Estimates, from a fitted model

Columns: ML-estimated Young's modulus [GPa]; ML-estimated bulk modulus K [GPa]; ML-estimated Debye temperature [K]; ML-estimated shear modulus [GPa]; ML-estimated atomic volume Ω [Å³]
GeAu5: 57 131 139 19 16.98
Ti4ZrO4H (No. 225): 240 189 570 90 10.61
Mn2SeB4: 270 157 635 110 9.72
SnSi3Te4: 40 30.4 194 16 28.5
LiHfZrTaNbC5: 380 224 567 160 11.57
P0.0885Ti0.7965Cr0.112O0.0018: 160 124 392 62 16.11
WPb5O8: 45 36.3 174 17 18.00
H3Co2: 210 156 619 80 6.14
Ta0.64Fe0.36 (No. 194): 260 234 321 90 15.40
Mg2C: 200 98 795 90 13.51
RhSi2: 130 183 391 49 14.69
Ni2GaC: 160 165 365 61 10.62
NbB1.4O0.6: 430 261 699 170 9.92
Zr0.8Nb0.2C: 440 231 710 180 12.65
PtTiV: 200 201 338 75 14.98
LaSi3: 120 79 405 49 19.57